Machine-learning estimates for materials that may not exist (not first-principles results).

Fe(110) in contact with C(111) (diamond type) / ML-r²SCAN+rVV10 with HSE06 band edges / electron barrier 3.9 eV
Pd(111) on Al2O3(100) (β-gallia structure) / ML-r²SCAN+rVV10 with HSE06 band edges / electron barrier 3.3 eV
Hf(0001) on Zr-ended SrZrO3(010) (orthorhombic perovskite structure) / ML-r²SCAN+rVV10 with HSE06 band edges / electron barrier 1.1 eV
Re(0001) in contact with rhombohedral oxyfluoride-type YOF(0001) / ML-r²SCAN+rVV10 with HSE06 band edges / electron barrier 3.0 eV
Au(001) in contact with fluorite-type SrF<sub>2</sub>(111) / ML-r²SCAN+rVV10 with HSE06 band edges / electron barrier 4.4 eV
Au(111) in contact with scheelite-type CaMoO<sub>4</sub>(112) / ML-r²SCAN+rVV10 with HSE06 band edges / electron barrier 1.4 eV
Sr(111) on BaWO4(001) (scheelite structure) / ML-r²SCAN+rVV10 with HSE06 band edges / electron barrier 0.8 eV
Ti(0001) in contact with SiC(110) (zinc blende type) / ML-r²SCAN+rVV10 with HSE06 band edges / electron barrier 0.5 eV
TiN(001) in contact with rock salt-type SrO(001) / ML-r²SCAN+rVV10 with HSE06 band edges / electron barrier 1.4 eV
TiAl(101) in contact with HfO<sub>2</sub>(101) (tetragonal zirconia type) / ML-r²SCAN+rVV10 with HSE06 band edges / electron barrier 1.8 eV
W(110) in contact with C(111) (diamond type) / ML-r²SCAN+rVV10 with HSE06 band edges / electron barrier 4.1 eV
NiAl(110) on Li2O(111) (antifluorite structure) / ML-r²SCAN+rVV10 with HSE06 band edges / electron barrier 5.3 eV